Machine-learning estimates, not calculations

formula  method  remark  ideal work of separation [J/m^2]
tetragonal FePd (101)/α-Mg3Sb2 (10-11)  ML-estimated r²SCAN+rVV10  this method failed a lab check: work of separation  1.54
bcc Ta (110)/orthorhombic PdGe (111)  ML-estimated r²SCAN+rVV10  -  4.11
bcc Nb (110)/α-Ti3SiC2 (0001)  ML-estimated r²SCAN+rVV10  -  4.8
tetragonal Hf5Te4 (110)/monoclinic HgCdO2 (100)  ML-estimated r²SCAN+rVV10  this method failed a lab check: work of separation  1.66
Ti-terminated Ti3AlC2 (0001)/Nb (110) interface  ML-estimated r²SCAN+rVV10  this method has passed no lab check, and failed one on pairs that react  4.43
cuprite Cu2O (110)/orthorhombic GeS (001)  ML-estimated r²SCAN+rVV10  -  1.08
hexagonal CrSb (10-10)/hexagonal InGaO3 (11-20)  ML-estimated r²SCAN+rVV10  this method failed a lab check: work of separation  1.1
YF3 (111)/Sr (001) interface  ML-estimated r²SCAN+rVV10  this method failed a lab check: a work of adhesion's change between two substrates  0.76
monoclinic TaSe3 (001)/hexagonal Nb3Se4 (10-10)  ML-estimated r²SCAN+rVV10  -  1.41
P4/mmm NbIr(101) on Pm-3n Mo3Ga(100)  ML-estimated r²SCAN+rVV10  -  4.94
hexagonal Hf3Al3C5 (0001)/tetragonal BaMoO4 (101)  ML-estimated r²SCAN+rVV10  this method failed a lab check: work of separation  1.53
Pmn21 Cu2HgSiS4(110) on I41/amd LuVO4(110)  ML-estimated r²SCAN+rVV10  -  0.47